nickel-cobalt-hafnium glass (62 at.% Ni, 30 at.% Co and 8 at.% Hf) was studied in ML-r²SCAN (remark: a learned potential made the glass), where its mass density ρm equals 9.89 g cm⁻³.

calcium-nickel-carbon glass (30 at.% Ca, 15 at.% Ni and 55 at.% C, mass density 2.812 g cm⁻³) was studied in ML-r²SCAN+rVV10 (remark: a learned potential made the glass), where its formation energy relative to the pure elements equals 0.03 eV per atom.

β-Al0.25Ga1.75O3/β-Al0.75In0.5Ga0.75O3 on β-AlIn0.25Ga0.75O3(001) was studied in an ML model of a dielectric-dependent hybrid + SOC (remark: this method failed a lab check), where its VBO (β-Al0.25Ga1.75O3 relative to β-Al0.75In0.5Ga0.75O3) equals -0.14 eV.

Within ML-r²SCAN+rVV10, monolayer SnS2 on Ti(0001) is found to have an unrelaxed work of separation W_sep of 8.71 J/m2.

the interface of AlGaAs (Al fraction 0.625) with AlAsSb (Sb fraction 0.125) on GaAs0.75P0.25(001) was studied in ML-HSE06 + SOC (remark: this method failed a lab check), where its CBO (AlAs0.875Sb0.125 relative to Al0.625Ga0.375As) equals -0.29 eV.

Within ML-r²SCAN+rVV10, Si18.9Al14.9Ca6.4O46.7N13.2 glass (remark: a learned potential made the glass) is found to have an E-modulus of 116 GPa.

Within ML-HSE06 + SOC, the interface of InAsP (P fraction 0.375) with AlAsSb (Sb fraction 0.4375) on GaSb(001) (remark: this method failed a lab check) is found to have a CBO (AlAs0.5625Sb0.4375 relative to InAs0.625P0.375) of 0.85 eV.

the interface of In0.125Al0.875As0.75P0.25 with AlGaAs (Al fraction 0.9375) on In0.5Al0.5As(001) was studied in ML-HSE06 + SOC (remark: this method failed a lab check), where its CBO (Al0.9375Ga0.0625As relative to In0.125Al0.875As0.75P0.25) equals 0.05 eV.

Within ML-r²SCAN with HSE06 band edges, a Br_O center in O6SeSrV (#163) (remark: further charges may be stable) is found to have an acceptor ionization energy (0/-) of 2.43 eV.

The (100) surface of Ca3MoO6 (P21/c) was studied in ML-r²SCAN+rVV10, where its VBM depth below vacuum equals 5.61 eV.

Li35.9Sn15.4O48.7 glass was studied in ML-r²SCAN (remark: a learned potential made the glass), where its total dielectric constant (electronic + ionic) equals 11.5.

Ba6NaO6V2 (#139) was studied in ML-r²SCAN, where its shear modulus μ equals 24.5 GPa.